Estimates, from a fitted model

For each compound: ML-estimated coefficient of linear thermal expansion [10⁻⁶/K]; ML-estimated melting point [kelvin]; ML-estimated thermal conductivity k [W/(cm K)]
CaCu₃Ti₃.₆₄Fe₀.₃₆O₁₂, 9.4 1766 0.0311
Na0.33V0.6P1.4O5, 14.3 1091 0.0260
Fe2N0.2275As0.6825, 17.1 1200 0.0396
Pr₂NbV₃O₁₃, 6.6 1560 0.0206
MgHg₂Br₄, 33.0 590 0.0057
Zn₀.₁₁Cu₀.₈₉Nd₂O₄ (Fd-3m, cubic), 11.8 1966 0.0359
TaO₀.₄₇C₀.₄₇, 6.6 2886 0.273
Ba₃Lu₄O₁₂, 12.6 2090 0.0250
GaAl₂Sb₃, 5.1 1083 0.163
Li0.39Cs0.61Br, 46.4 763 0.0050
Mn₃.₉₂Ge₀.₀₈, 21.6 1466 0.054
Mn3GeC2 (P63/mmc), 12.7 1585 0.130
TbF₄ClO₉, 32.6 374 0.0122
KTm(TeO₄)₂, 11.3 1438 0.0286
Nb₃.₆Ge₀.₄, 8.1 2153 0.110
CrGaO4, 9.4 1208 0.0447